These calculated values have been blurred a little, so none is exact

With approximate HSE06, we obtain for the Hf_Al-V_O pair in α-Al2O3 (R-3c) a binding energy of the -1 complex of 2.26 eV.